# Learned estimates of DFT results for known or invented materials

| formula | space group | system | functional | remark | result |
|---|---|---|---|---|---|
| CaCl$_{2}$ (110)/ZnSnSb$_{2}$ (101) | - | - | ML-r²SCAN+rVV10 with HSE06 band edges | - | valence band discontinuity ΔE$_{v}$ (positive if higher in CaCl$_{2}$) -3.99 eV |
| Cs2CuCl4 | Pnma | - | ML-r²SCAN+rVV10 | without LO-TO splitting | top zone-centre optical mode 320 1/cm |
| Li$_{2}$GaBSe$_{4}$ | Pc, monoclinic | - | ML-HSE06 | - | predicted band gap 3.42 eV |
| BeGaAgSb$_{2}$S$_{6}$ | P1, triclinic | - | ML-HSE06 | - | predicted band gap 2.32 eV |
| Nb$_{2}$AuS$_{10}$(010) | P2$_{1}$2$_{1}$2, orthorhombic | from the bulk band edges | ML-r²SCAN+rVV10 | - | IP 5.44 eV |
| In$_{x}$Ga$_{1-x}$As (x = 0.3125)/In$_{0.625}$Al$_{0.125}$Ga$_{0.25}$As$_{0.375}$P$_{0.625}$ grown on GaAs(001) | - | - | ML-HSE06+SOC | this method failed a lab check | valence band discontinuity ΔE$_{v}$ (positive if higher in In$_{0.3125}$Ga$_{0.6875}$As) 0.35 eV |
| amorphous C$_{57}$Si$_{21}$Al$_{10}$N$_{12}$ (mass density 2.681 g cm⁻³) | - | - | ML-r²SCAN+rVV10 | a learned potential made the glass | elastic modulus (E) 260 GPa |
| amorphous Fe$_{52}$P$_{24}$Si$_{16}$Zr$_{8}$ | - | - | ML-r2SCAN | a learned potential made the glass | energy of formation -0.28 eV atom⁻¹ |
| CrBF$_{6}$ | P$\bar{1}$, triclinic | - | ML-r²SCAN+rVV10 | - | predicted band gap 2.77 eV |
| amorphous 48Ta$_{2}$O$_{5}$–32ZrO$_{2}$–12Al$_{2}$O$_{3}$–8SiO$_{2}$ (mol%) | - | - | ML-r²SCAN with HSE06's shift | a learned potential made the glass; this method failed a lab check | predicted Tauc band gap 4.82 eV |
| AlSi2C2N | Pmn21 | neutral N vacancy, N-rich | ML-r2SCAN | - | formation energy E$_{f}$ 5.62 eV |
| InSe | P63/mmc | F on Se's site | ML-r²SCAN+rVV10 with HSE06 band edges | further charges may be stable | (0/-) acceptor level above the valence band 0.90 eV |
| LaBi (100)/CuGaS$_{2}$ (103) interface | - | - | ML-r²SCAN+rVV10 | this method failed a lab check | work of separation 0.97 J m⁻² |
| Ti$_{3}$SnTe$_{6}$ | R$\bar{3}$, rhombohedral | - | ML-r2SCAN | - | modulus of rigidity 20.2 GPa |
| Ba2SrC6F5 | P63/mmc | - | ML-HSE06 | - | predicted band gap 0.00 eV |
| Sr12CdRh2Pb3O22 | P-1 | (010) surface | ML-r2SCAN | - | surface energy per unit area 0.79 J m⁻² |
| CsCa$_{14}$InSi$_{7}$Te$_{30}$ | Imma, orthorhombic | at 300 kelvin | ML-r²SCAN+rVV10 | - | isotopically pure lattice thermal conductivity 0.47 W m⁻¹ K⁻¹ |
| amorphous Si$_{45}$Sb$_{11}$Se$_{44}$ | - | - | ML-r²SCAN+D3 | a learned potential made the glass | ΔE$_{f}$ -0.20 eV atom⁻¹ |
| GaRb$_{4}$Te$_{8}$ | R3m, rhombohedral | - | ML-r²SCAN+rVV10 | - | CBM effective mass 0.61 m₀ |
| D03-ordered triiron aluminide | - | - | ML-PBEsol | - | electrical resistivity at 300 K 16.4 μΩ cm |
| amorphous Hf58Co42 oxide | - | - | ML-r²SCAN+rVV10 | a learned potential made the glass | energy of formation -3.04 eV atom⁻¹ |
| La3VO6 | Cmc21 | - | ML-r2SCAN | - | predicted band gap 0.85 eV |
| SrZn$_{2}$P$_{2}$ (10$\bar{1}$1)/Ge (110), coincidence cell 3 | - | - | ML-r²SCAN+rVV10 with HSE06 band edges | - | valence band discontinuity ΔE$_{v}$ (positive if higher in SrZn$_{2}$P$_{2}$) -0.43 eV |
| BeO$_{2}$H$_{2}$ (001)/InGaN$_{2}$ (100) [wurtzite (11-20)] | - | - | ML-r²SCAN+rVV10 with HSE06 band edges | - | valence band discontinuity ΔE$_{v}$ (positive if higher in BeO$_{2}$H$_{2}$) -2.82 eV |